{"formula": "As2 O4 Te1", "sg": "R3m, #160", "xc": "ML-r²SCAN+rVV10", "Debye characteristic temperature from the first moment of the phonon spectrum [K]": 617}
{"formula": "Se1 Sn2", "sg": "P-3m1, #164", "xc": "ML-r²SCAN+rVV10", "Debye characteristic temperature from the first moment of the phonon spectrum [K]": 187}
{"formula": "Ag2 Hg1 Se4 Si1", "sg": "Pmn21, #31", "xc": "ML-r²SCAN", "Debye characteristic temperature from the first moment of the phonon spectrum [K]": 273}
{"formula": "Bi1 H1 O5 S1", "sg": "P21/c, #14", "xc": "ML-r²SCAN", "Debye characteristic temperature from the first moment of the phonon spectrum [K]": 1167}